formula, space group, method, volume per atom [Å³ per atom]
Cr4Ga2Co5Rh5, Amm2, ML-DFT (r2SCAN), 13
Ca4CP, P4/mmm, ML-DFT (r2SCAN), 25
monoclinic SnTeBr4, #14, ML-r2SCAN+rVV10, 35
tetragonal CoLiAsO4, #82, ML-r2SCAN+U, 13